| Formula | Symmetry | Method | ε″ (interband, 1 eV) |
|---|---|---|---|
| ZrAg7Ge2 | I4/mmm | ML-DFT (r2SCAN) | 32.4 |
| La₃ThBi₃ | R3c | ML-DFT (r2SCAN) | 20.8 |
| Co₂RhSi₂ | P4/mbm | ML-DFT (r2SCAN) | 26.0 |
| Y₆Mn₆NbSn₄Ir | Cm | ML-DFT (r2SCAN) | 28.1 |
| CuISe4 | C2/m | ML-r2SCAN+rVV10 | 16.7 |
| RaY(SbO₃)₂ | R3̄ | ML-DFT (r2SCAN) | 0.312 |
| Zr₂AlTl₂CuNi | R3m | ML-DFT (r2SCAN) | 31.8 |
| MgTa2Ru5B2 | P4/mbm | ML-DFT (r2SCAN) | 20.3 |
| ordered Hf₀.₇₅Zr₀.₂₅Co | R3̄m | ML-DFT (r2SCAN) | 14.5 |
| BaFe3As | Pbcn | ML-DFT (r2SCAN) | 21.0 |
| Nb₃AlIn₄RuPt₃ | I4̄m2 | ML-DFT (r2SCAN) | 18.5 |
| HfZr₁₂Sr₃ | P4/mmm | ML-DFT (r2SCAN) | 42.5 |
| V3Ge | I4/mmm | ML-DFT (r2SCAN) | 42.9 |
| Pd₅Tl₃ | P3̄m1 | ML-DFT (r2SCAN) | 40.6 |
| Sc₃GaPt₃ | R3̄ | ML-DFT (r2SCAN) | 38.8 |
| Ti₄PdAu | P4/mmm | ML-DFT (r2SCAN) | 37.1 |